Values estimated by a neural network.

With ML-r2SCAN+rVV10, we obtain for a-Ga0.14Ge0.29Te0.13Se0.44 (remark: a learned potential made the glass) a density of 4.8 g/cm^3. With ML-DD-RSH-CAM, we obtain for the H interstitial in orthorhombic InSbSe3 (Cmc21) (remark: further charges may be stable) a (0/+1) donor level above the valence band of 0.9 eV. Calculations on I41/amd ThSiO4(100) on Pnma Ca2Ge(001) with ML-r2SCAN+rVV10 with HSE06 band edges yield a valence band lineup (ThSiO4 measured from Ca2Ge) of -5.3 eV. With ML-r2SCAN+rVV10, we obtain for a-Si0.41Te0.07Se0.39S0.13 (remark: a learned potential made the glass) a Young modulus of 20 GPa. Calculations on a HfGe contact on CdSe(10-10) with ML-DFT-r2SCAN yield a γ_int of 0.1 J m-2. Calculations on tetragonal Tl2HgSiSe4 (I-42m) with ML-HSE06 with spin-orbit coupling where it matters, averaged at 300 K, over all directions yield an avg. m_h* at the HSE06 level of 0.6 m_e. With ML-r2SCAN+rVV10 with HSE06 band edges, we obtain for monolayer PbI2 on a Sb(01-12) electrode (remark: this method failed a lab check) an n-SBH of 0.0 eV. Calculations on a β-AlIn0.25Ga0.75O3/β-Al0.5In0.25Ga1.25O3 heterostructure on a (−201) β-Al0.75Ga1.25O3 substrate with an ML model of a dielectric-dependent hybrid + SOC (remark: this method failed a lab check) yield a valence band lineup (β-AlIn0.25Ga0.75O3 measured from β-Al0.5In0.25Ga1.25O3) of -0.2 eV. Calculations on Cmcm Ta3N5(001) on P-1 HfZrO4(110) [baddeleyite (110)] with ML-r2SCAN+rVV10 with HSE06 band edges yield a valence band lineup (Ta3N5 measured from HfZrO4) of 1.8 eV. Calculations on a-Al0.48Y0.29Si0.17Ti0.06O1.615 with an ML model of a learned potential yield a density of 3.6 g/cm^3. Calculations on monoclinic KFeTe2 (C2/c) with ML-r2SCAN+rVV10 and HSE06 yield a clamped-ion dielectric permittivity ε(∞) of 6.9. Calculations on InAs/In0.75Al0.25P on InAs(001) with ML-HSE06 + SOC (remark: this method failed a lab check) yield a valence band lineup (InAs measured from In0.75Al0.25P) of 0.3 eV. Calculations on trigonal Sr2CdO3 (P-3m1) (temperature: 300) with ML-DFT-r2SCAN yield an average LTC at room temperature excluding isotope scattering, from r2SCAN Boltzmann transport calculations of 4 W m⁻¹ K⁻¹. Calculations on MnTi on top of a-Al2O3, with 2 interfacial O atoms per nm² with ML-DFT-r2SCAN (remark: a learned potential made the glass) yield a work of separation W_sep without relaxation of 3.1 J m-2. Calculations on orthorhombic Cu6B6Ir3Pd5 (012) (Pmmn) with an ML model of the study of adsorption in HSE06+D4 (starting from r2SCAN's structures) yield a CH3 adsorption energy (HSE06+D4) of 0.0 eV. With ML-DFT-r2SCAN, we obtain for an Er3Si5 contact on ZnO(10-10) a γ_int of -3.6 J m-2.